{"formula": "Sc4Al4C3N4", "sg": "R3m, #160", "xc": "ML-r²SCAN", "predicted band gap Eg [eV]": 0.11}